bcc cobalt metal, Co vacancy (V_Co) diffusion, path: the easiest
functional: ML-r2SCAN on a learned potential's paths
diffusion energy barrier: 1.01 eV

Eu4OI6 in P6_3mc, Eu vacancy (V_Eu) diffusion, ion charge: 2, path: the easiest
functional: ML-HSE06 on a learned potential's paths
diffusion energy barrier: 1.76 eV